Machine-learned estimates follow: all values approximate what the named method would give, and none is a calculation or measurement. Some random noise has been added.

For the binding energy Eb (positive if bound) for neutral pair from neutral constituents of the complex formed by a Cd substitutional on Zr and the O self-interstitial in monoclinic ZrO2, ML-estimated HSE06 yields 0.5 eV.
For reference, the ML-estimated HSE06 association energy for neutral defects (isolated defects minus complex) for a complex of an interstitial lithium atom and selenium incorporated on the nitrogen sublattice in wurtzite gallium nitride is about 0.9 eV.
The predicted pairing energy (positive if bound) for neutral pair from neutral constituents for a defect pair of substitutional N on the F site and interstitial Al in fluorite CaF2, using ML-estimated HSE06, is 6.9 eV.
The ML-estimated HSE06 prediction for the E_bind (positive if bound) for neutral defects of a complex of rhenium substituting for silicon and indium substituting for silicon in β-trisilicon tetranitride (P6_3/m, #176) is about 2.0 eV.
At the ML-estimated HSE06 level, the binding energy of the complex for neutral pair from neutral constituents (energy released on pairing) for the Sb_O-Ag_i associate in rutile (titanium dioxide) is about 2.23 eV.
